According to ML-r2SCAN+rVV10, the (01-13) face of PtSiS4 (#164) has a specific surface energy of 0.60 J/m².
At the ML-DFT (r2SCAN) level, the (201) face of Y-Pd-Sn compound YPd4Sn2 (#136) shows a specific surface energy of 1.20 J/m².